Estimated by a model fitted to DFT

Task: estimate the ML-r2SCAN+rVV10 result for P42/mnm RuO2(100) on Cmmm Nb5B6(010).
Answer: interface separation energy 5 J/m²

Q: What does ML-r2SCAN+rVV10 give for orthorhombic CaTiO3 (100)/tetragonal Si3Ge (112) [diamond structure (110)]?
A: The interface separation energy is 1.9 J/m².